Sr₆Co₅In (Immm, no. 71) by ML-r²SCAN -> ρλ 45 ×10⁻¹⁶ Ω m²
molybdenum(VI) oxide (P31c, no. 159) by ML-r2SCAN+U -> max. phononic bandgap width 182 cm-1
LaBiTe₃ (R3m, no. 160) by ML-r2SCAN+rVV10 -> highest phonon frequency ω_max 162 cm-1
Sr₂ZnSiS₅ (Cc, no. 9) by ML-r2SCAN+rVV10 shifted to the HSE06 gap -> ideal solar conversion efficiency of a 0.5 micron thick PV cell without phonon-assisted absorption 0 %
NiZn₂ (Pnma, no. 62) by ML-r²SCAN -> ε2 at 633 nm 14
Y₂PtAuAl₄ (Amm2, no. 38) by ML-r²SCAN -> imaginary part of the dielectric constant due to interband transitions at 2 eV 23
I4mm BaSrTi₂O₆(110) [perovskite (100)]/Fm3̄m NiO(100) by ML-r2SCAN+rVV10 -> shortest film–substrate distance 2.0 Å
R3̄m PtCoO₂(0001)/P6₃/mmc MoSe₂(0001) by ML-r2SCAN+rVV10 -> interface dipole potential 0.6 eV
NaMgAlIn₂P₄O₁₆ (C2/c, no. 15) by ML-r²SCAN -> predicted ∂Eg/∂(ln V) -6.3 eV
Y₂AgO₄ (I4/mmm, no. 139) by ML-r²SCAN -> longitudinal sound velocity 5.9 km s⁻¹
Hf₆Zr₄BaO₂₁ (P1̄, no. 2) by ML-HSE -> predicted minimum direct energy gap 5.7 eV
CaCrSi₄O₁₀ (P4₂/m, no. 84), at 300 K by ML-r2SCAN+U -> LTC along the c-axis 1.3 W m⁻¹ K⁻¹
BaPrCr4 (Pbam) by ML-r²SCAN -> plasmonic quality factor −ε1/ε2 at 633 nm 0.1
V₃Si₅As (C2, no. 5) by ML-r2SCAN+rVV10 -> magnetization M 0.00 μB/atom
Cs2NaRb3Bi2 (R3m) by ML-r2SCAN+rVV10 -> Young modulus 14 GPa
Mn₃Al (P6₃/mmc, no. 194), neutral Mn-site vacancy (V_Mn), Mn-rich by ML-r²SCAN -> variation of the total magnetic moment 2.9 μB
AgGa₂ (P4/mmm, no. 123) by ML-r²SCAN -> imaginary part of the dielectric constant due to interband transitions at 1.25 eV 28
Hf(0001) on RuB2(110) (ruthenium diboride structure) by ML-r2SCAN+rVV10 (remark: this method failed a lab check) -> work of adhesion (capped at twice the metal surface energy) 4.4 J/m^2
Y₈RhTe₃Se₃ (R3̄m, no. 166) by ML-r2SCAN+rVV10 -> lowest plasmon excitation energy 15 eV
NiPtZn₃Sn₂ (P6₃/mmc, no. 194) by ML-r²SCAN (remark: probably metallic, and in good metals electrons carry most of the heat) -> amorphous limit of the lattice thermal conductivity 0.73 W m⁻¹ K⁻¹
ScTi₂Pd₃ (Cmmm, no. 65) by ML-r²SCAN -> volume-normalized absorption cross section of a small nanosphere in water (400–700 nm) 21 μm²/μm³
Ga₂GeTe (I4̄2d, no. 122) by ML-r2SCAN+rVV10 and r2SCAN -> hole polaron coupling constant (Froehlich alpha) 0.14
C₁₂H₁₂TlTe₂Co (P2₁, no. 4) by ML-HSE -> predicted band gap including spin-orbit coupling 2.6 eV
Si2Se5 (P21212) by ML-HSE -> predicted minimum direct energy gap 2.6 eV
Al₂IrTe₆ (C2/m, no. 12) by ML-r2SCAN+rVV10 -> λ_dip (reflectance) 537 nm
Sr₃Si₂Pd₃Pt₄ (P4/nmm, no. 129) by ML-r²SCAN -> plasmonic quality factor −ε1/ε2 at 633 nm 0.2
M-ytterbium tantalate, at 300 K by ML-r²SCAN -> median heat-carrier speed 2.6 km s⁻¹
Ti₆AgTe₂ (P6̄2m, no. 189) by ML-r²SCAN -> elastic constant C13 82 GPa
P2₁2₁2₁ KAs(001)/C2/c GdNbO₄(010) by ML-r2SCAN+rVV10 -> interface dipole potential -1.5 eV
Pt(001)/N-terminated MoN(112̄0) by ML-r2SCAN+rVV10 (remark: this method failed a lab check) -> equilibrium wetting angle θeq 94 degrees
Cr₄ZnAlC₂ (P6̄m2, no. 187) by ML-r²SCAN -> charge-current spin polarization Pj 1 %
Cs₂NiW₂O₈ (P1̄, no. 2) by ML-r2SCAN+U and HSE06 -> optical index n 1.7